A fitted model's guesses (not calculations):

Calculations on a vacant tin site (Va_Sn) in Na2HgSnTe3S (space group Cm, no. 8) (at the defect's most favorable μ limit) with ML-r²SCAN+rVV10 with HSE06 band edges (remark: further charges may be stable) yield a midgap formation energy of 1.66 eV.
With ML-r²SCAN with HSE06 band edges, we obtain for a vacant sulfur site (Va_S) in Cu2In2OS3 (space group C2, no. 5) (at the defect's most favorable μ limit) (remark: further charges may be stable) a midgap formation energy of 1.03 eV.
With ML-r²SCAN with HSE06 band edges, we obtain for a vacant selenium site (Va_Se) in Sc2Te2Se (space group P6_3/mmc, no. 194) (at the defect's most favorable μ limit) (remark: further charges may be stable) a midgap formation energy of 1.67 eV.
Calculations on Cr on Sc's site in SrSc2S4 (space group Pnma) (in the growth that favours it most) with ML-r²SCAN with HSE06 band edges (remark: further charges may be stable) yield a midgap formation energy of 0.48 eV.
With ML-r²SCAN with HSE06 band edges, we obtain for an oxygen self-interstitial (O_i) in NbRuO4 (space group Pna2_1, no. 33) (at the defect's most favorable μ limit) (remark: further charges may be stable) a midgap formation energy of 2.76 eV.
Calculations on Ru on V's site in LaVO4 (space group I41/amd) with an ML model of the study of a defect (r²SCAN, against HSE06's band edges) (remark: further charges may be stable) yield a defect formation energy E_f (E_F at midgap, most favorable chemical potentials) of 0.70 eV.
Calculations on magnesium replacing boron (Mg_B) in BiSiBO5 (space group P3_1, no. 144) with an ML model of the study of a defect (r²SCAN, against HSE06's band edges, with one trapped carrier's self-interaction removed) (remark: further charges may be stable) yield a defect formation energy E_f (E_F at midgap, most favorable chemical potentials) of 0.15 eV.
With ML-r²SCAN+rVV10 with HSE06 band edges, we obtain for hydrogen in an interstitial position (H_i) in Cu3Ga3Te4Se2 (space group C2, no. 5) (at the defect's most favorable μ limit) (remark: further charges may be stable) a midgap formation energy of 1.89 eV.